Estimates, from a fitted model

Columns: ML-estimated bulk modulus K [GPa]; ML-estimated enthalpy of formation from the elements [eV/at.]; ML-estimated Debye θ [K]; ML-estimated heat conductivity [W/(m K)]
Hf4Ru0.2Fe1.8O: 178 -1.0 270 2.70
Tm8Ga16Si30: 85 -0.26 370 17.4
Cs11Co3SBr21: 12.6 -1.5 120 0.485
Cr0.7Fe0.3F3: 36.8 -2.8 430 3.33
LaVS4: 52 -1.5 260 1.43
Sc0.5Y0.5Mn2: 89 -0.17 360 4.10
Hf3NiGe: 143 -0.63 300 9.4
Ba2MgSi2S7: 41.3 -1.6 270 1.08
SnNi2: 156 -0.23 310 29.7
Li2OsPb6O12: 42.0 -1.3 200 1.09
Al2HgF7: 64 -3.3 370 2.62
MgTeO4 (P2/c): 149 -1.9 560 13.4
Fe2S3 (iron sesquisulfide): 62 -0.54 380 5.1
Bi5BrS7: 34.8 -0.39 180 0.68
CoCu2O4: 146 -0.9 410 5.2
Mn2Ti3O8: 161 -2.9 550 3.42
Ir0.8Ru0.2: 338 -0.01 420 121
K2SeO3: 24.7 -1.7 260 1.44
SrFeSe2: 45.4 -1.3 220 1.94
Ni3O (Pnma): 184 -0.45 380 24.1
Ni3Ir: 230 0.01 390 63
Ta0.05W0.95Sb: 141 0.05 290 10.8
Ba0.05Sm0.95RhMg: 69 -0.57 220 12.8
Sc4MnMo2O11: 170 -3.0 530 4.29